A machine-learned model estimated all of the following values to approximate the stated functional; they are not calculations or measurements. Some random noise has been added.

The ML-r2SCAN value of the segregation energy (best interface site versus semiconductor bulk, negative values favour pile-up) for the Cu_i defect at the junction of CoSi$_{2}$ and Si (110) (remark: an idealized interface) is -1.11 eV.
The value we adopt for the ML-r2SCAN segregation energy (minimum dopant energy over interface sites minus its energy within the semiconductor) of PdSi (MnP type) on Si (110) with an interstitial cobalt atom at the interface (remark: an idealized interface) is about -1.42 eV.
What does ML-r2SCAN give for the interface segregation energy (referenced to the dopant inside the semiconductor, negative if the best interface site attracts it) of the B_i defect at the buried interface of Lu-covered Si (110) (remark: an idealized interface)? -3.41 eV.
Property: interfacial segregation energy (energy at the preferred interface site, taking the semiconductor interior as zero); system: CuAl$_{2}$ (relaxed from COD 9012196) on Si (100) with a substitutional magnesium atom at the interface (remark: an idealized interface); ML-r2SCAN value: about -2.81 eV.
For YGe on Si (110) with the Ru_i defect at the interface (remark: an idealized interface), ML-r2SCAN gives the segregation energy (energy change on moving the dopant from inside the semiconductor to its most stable interface site) as -2.80 eV.
When one indium atom in place of a host Si atom at the boundary between Si (100) and a film of a-HfO$_{2}$ (remark: an idealized interface; a learned potential made the glass) is treated with ML-r2SCAN, the dopant segregation energy (positive if the dopant prefers the semiconductor interior to every interface site) is 0.1 eV.
ML-r2SCAN | the boron-on-Ge substitution at the boundary between Ge (111) and a film of Pd$_{2}$Si (Fe2P type) (remark: an idealized interface) | interfacial segregation energy (energy at the preferred interface site, taking the semiconductor interior as zero) | -0.6 eV
The dopant segregation energy (best interface site relative to the semiconductor interior, negative if the interface is preferred) obtained with ML-r2SCAN for interstitial niobium at the Zr$_{5}$Si$_{3}$/Si (111) interface (remark: an idealized interface) is about -2.43 eV.
Evaluating the segregation energy (best interface site versus semiconductor bulk, negative values favour pile-up) for the Rh$_{2}$Sn/Ge (100) interface with one magnesium atom in place of a host Ge atom (remark: an idealized interface) with ML-r2SCAN gives -1.97 eV.
For a system consisting of lithium at an interstitial site at the interface that Ge (100) forms with a-La$_{0.6}$Al$_{0.4}$O$_{1.5}$ (remark: an idealized interface; a learned potential made the glass), the ML-r2SCAN minimum segregation energy (interface minus semiconductor interior, at the most favourable site) is -2.54 eV.
The ML-r2SCAN result for the energy of segregation (dopant at the optimal interface site minus dopant in the semiconductor) of the S_Si substitutional defect at the Ti/Si (110) interface (remark: an idealized interface) is about -3.49 eV.
For a single palladium interstitial located at the Si (100)/TiIr$_{3}$ boundary (remark: an idealized interface), ML-r2SCAN gives the dopant segregation energy (best interface site relative to the semiconductor interior, negative if the interface is preferred) as about -1.6 eV.
